Properties predicted by machine learning for known or invented materials

We ran ML-r2SCAN on Tc in an hcp Co matrix (T = 700 K) and found that its intergranular segregation free energy is -0.22 eV.
When β-gallia-structured Ga2O3(100) covered by Ru(0001) is calculated with ML-r²SCAN+rVV10 (remark: this method failed a lab check), the ideal work of separation (W_sep) is 1.14 J m⁻².
When PtBi on an AlGaN2(0001) substrate is calculated with ML-r2SCAN, the γ_int is 1.49 J m⁻².
When trigonal BaSb2O6(11-20)/tetragonal HfO2(001), fit 2 is calculated with ML-r²SCAN+rVV10 with HSE06 band edges, the Ev(BaSb2O6) - Ev(HfO2) is -0.51 eV.
We ran ML-r²SCAN with hybrid band edges on a-Ga2Mg2O5 on a 1L-MoSe2 substrate (remark: a learned potential made the glass; this method failed a lab check) and found that its conduction band discontinuity (Ga2Mg2O5 relative to MoSe2) is 1.22 eV.
We ran ML-r2SCAN on the (11-20) surface of Pb2AlNbO6 (space group Fm-3m) and found that its ionization potential is 6.33 eV.
We ran ML-r²SCAN+rVV10 on amorphous La37.6Bi2.4O60 (remark: a learned potential made the glass) and found that its dens. is 6.37 g/cc.
When the (100) surface of AuZr3 (space group Pm-3n) is calculated with ML-r2SCAN, the specific surface energy is 1.89 J m⁻².
We ran ML-r²SCAN+rVV10 on the 1L-MoS2/Cu3Au(111) interface and found that its work of adhesion W_adh for rigid separation is 0.84 J m⁻².
We ran ML-r²SCAN+rVV10 on LaAlO3(10−14) covered by Sn(100) (remark: this method failed a lab check) and found that its ideal work of separation (W_sep) is 0.75 J m⁻².
When amorphous Si21.7B6.9Hf5.9O65.5 is calculated with ML-r²SCAN+rVV10 (remark: a learned potential made the glass), the Young's modulus E is 60 GPa.
When La3Cr8Cu3Si2Ge3Se19 (space group Pmma) is calculated with ML-HSE06, the predicted bandgap energy is 0.57 eV.
When cubic NdSe(100) deposited on cubic CuCl(100), fit 2 is calculated with ML-r²SCAN+rVV10 (remark: this method failed a lab check), the separation work is 1.16 J m⁻².
When the (100) surface of Mo3Sb2O12 (space group Pbcn) (from the bulk band edges) is calculated with ML-HSE06, the ionization potential is 8.39 eV.
We ran ML-r2SCAN on the (101) surface of Fe12PbSi8Te3 (space group P4mm) and found that its specific surface energy is 0.94 J m⁻².
We ran an ML model of a dielectric-dependent hybrid + spin-orbit coupling on the junction between CaSnO3 and NaNbO3, coherently strained to (001)-oriented SrHf0.25Ti0.75O3 (remark: this method failed a lab check) and found that its Ec(NaNbO3) - Ec(CaSnO3) is -0.93 eV.
We ran ML-r²SCAN+rVV10 on I4/m Nb5Te4(100) on Fm-3m Li2Te(111) (remark: this method failed a lab check) and found that its separation work is 0.16 J m⁻².
We ran ML-r²SCAN with HSE06 band edges on Re on a Ge(111) substrate (remark: this method failed a lab check) and found that its φBn is 0.60 eV.
When the junction between In0.25Ga0.75Sb and GaSb, coherently strained to (001)-oriented In0.625Al0.375Sb is calculated with ML-HSE06 + spin-orbit coupling (remark: this method failed a lab check), the Ev(In0.25Ga0.75Sb) - Ev(GaSb) is -0.06 eV.
We ran ML-r²SCAN+rVV10 with HSE06 band edges on the 1L-WS2/Mg(0001) interface (remark: this method failed a lab check) and found that its φBn is 0.45 eV.
When In0.5625Ga0.4375As/GaAs0.4375Sb0.5625 on In0.25Ga0.75As(001) is calculated with ML-HSE06 + spin-orbit coupling (remark: this method failed a lab check), the Ev(In0.5625Ga0.4375As) - Ev(GaAs0.4375Sb0.5625) is -0.47 eV.
When the 1L-WSi2N4/TaN(110) interface is calculated with ML-r²SCAN+rVV10, the work of adhesion W_adh for rigid separation is 1.11 J m⁻².
When Cd4AlSbTe4S3 (space group C2/m) is calculated with ML-PBEsol, the formation enthalpy is -0.42 eV/atom.
We ran ML-r²SCAN+rVV10 with HSE06 band edges on boron on the silicon site in olivine-type Ca2SiSe4 (remark: further charges may be stable) and found that its (0/−) defect level above the top of the valence band is 0.91 eV.
We ran ML-r2SCAN on Li4MnV3Fe4O16 (space group C2/c) and found that its modulus of rigidity (G) is 57 GPa.
We ran ML-r2SCAN on Ag2Mg4La18Ca3 (space group R3m) and found that its intraband plasma frequency is 1.44 eV.
We ran ML-r²SCAN+rVV10 on SnAl4Sb2Te (space group I-42m) and found that its effective mass of holes is 0.43 m0.
We ran ML-r2SCAN on Lu3In on an a-Al2O3 substrate (remark: a learned potential made the glass) and found that its work of adhesion Wad for rigid separation is 3.47 J m⁻².
When amorphous Mo39B31Hf17Al13 is calculated with ML-r2SCAN (remark: a learned potential made the glass; the modulus is about 15% above a fully relaxed glass's), the Young's modulus E is 201 GPa.
When the (21-30) surface of Fe3ScB2 (space group P6/mmm) is calculated with ML-r2SCAN, the specific surface energy is 2.53 J m⁻².
We ran ML-r²SCAN+U on the (10-10) surface of LuFeO3 (space group P6_3/mmc) and found that its ionization potential is 5.31 eV.
When Ta2MgB6 (space group R-3m) is calculated with ML-r2SCAN, the ρ(300 K) is 10.3 μΩ-cm.